Machine-learning estimates, not calculations

Pbcn AlTaO4(010) on Cmce P(010) by surrogate r2SCAN+rVV10 → work of separation 0.4 J/m²
Ho(10-11)/NbAs2(20-1) interface by surrogate r2SCAN+rVV10 → work of separation 3.3 J/m²
Co2FeAl(110)/InTe(100) interface by surrogate r2SCAN+rVV10 → work of separation 1.6 J/m²
Pbcn W2C(101) on P-3m1 ThCu2P2(0001) by surrogate r2SCAN+rVV10 (remark: this method failed a lab check: work of separation) → work of separation 2.9 J/m²
MgPd(100)/Ta2AlC(0001) interface by surrogate r2SCAN+rVV10 → work of separation 4.3 J/m²
Sr2PdO3(001)/Rb2PbCl6(111) interface by surrogate r2SCAN+rVV10 → work of separation 0.7 J/m²
Fm-3m Pt(111) on Pm-3m YAg(100) by surrogate r2SCAN+rVV10 → work of separation 5 J/m²
Pt(100)/SrS2(112) interface by surrogate r2SCAN+rVV10 (remark: this method failed a lab check: work of separation) → work of separation 2.1 J/m²
I4/mmm WSi2(101) on I-42d AgGaTe2(110) by surrogate r2SCAN+rVV10 (remark: this method failed a lab check: work of separation) → work of separation 1.2 J/m²
I4/mmm Y2BiO2(001) on P42/mnm V8N(100) by surrogate r2SCAN+rVV10 → work of separation 3 J/m²
I4/mcm CoSn2(100) on F-43m BP(111)B by surrogate r2SCAN+rVV10 (remark: this method failed a lab check: work of separation) → work of separation 1.8 J/m²
HgPo(100)/Ba2ZrO4(001) interface by surrogate r2SCAN+rVV10 (remark: this method failed a lab check: work of separation) → work of separation 0.6 J/m²
Ti(10-10)/RbTmO2(10-14) interface by surrogate r2SCAN+rVV10 (remark: this method failed a lab check: work of separation) → work of separation 1.7 J/m²
Y2C(10-14)/RuAl(111) interface by surrogate r2SCAN+rVV10 → work of separation 3.8 J/m²
Ag(100)/KTaO3(100) interface by surrogate r2SCAN+rVV10 (remark: this method failed a lab check: work of separation) → work of separation 0.4 J/m²
F-43m InAs(110) on F-43m LiZnN(110) by surrogate r2SCAN+rVV10 → work of separation 0.7 J/m²
P4/mbm Hf3Si2(100) on Cmc21 Mg2PN3(100) by surrogate r2SCAN+rVV10 (remark: this method failed a lab check: work of separation) → work of separation 1.8 J/m²
LiGa(111)/CaMg2As2(0001) interface by surrogate r2SCAN+rVV10 (remark: this method failed a lab check: work of separation) → work of separation 1.2 J/m²
WS2(0001)/LaGaO3(110) interface by surrogate r2SCAN+rVV10 → work of separation 0.3 J/m²
Cmcm CaAg(010) on P4/mcc NbTe4(111) by surrogate r2SCAN+rVV10 → work of separation 1.6 J/m²
Fm-3m Rh2P(111) on Cmmm CdUO4(010) by surrogate r2SCAN+rVV10 (remark: this method failed a lab check: work of separation) → work of separation 1 J/m²
HgPo(100)/SrGa4(103) interface by surrogate r2SCAN+rVV10 → work of separation 1.1 J/m²
ScRh3(110)/V(110) interface by surrogate r2SCAN+rVV10 → work of separation 5.4 J/m²
Zn(0001)/Sc5Si3(0001) interface by surrogate r2SCAN+rVV10 → work of separation 2.3 J/m²
ZrIr3(100)/BaB2Se6(001) interface by surrogate r2SCAN+rVV10 (remark: this method failed a lab check: work of separation) → work of separation 2.5 J/m²
PdCu3(100)/LaMg3(110) interface by surrogate r2SCAN+rVV10 → work of separation 3 J/m²
LaSeF(10-10)/Nb2Se9(001) interface by surrogate r2SCAN+rVV10 → work of separation 0.3 J/m²
LaZn5(0001)/SrMg2Bi2(0001) interface by surrogate r2SCAN+rVV10 (remark: this method failed a lab check: work of separation) → work of separation 1.4 J/m²
NdZn(110)/Ba2NF(01-12) interface by surrogate r2SCAN+rVV10 (remark: this method failed a lab check: work of separation) → work of separation 0.6 J/m²
MnGa(001)/LiPd(0001) interface by surrogate r2SCAN+rVV10 → work of separation 3.5 J/m²
Nb2Se(001)/NbGe2(10-10) interface by surrogate r2SCAN+rVV10 → work of separation 1.9 J/m²
NiAs(10-11)/NbRu(101) interface by surrogate r2SCAN+rVV10 → work of separation 3.5 J/m²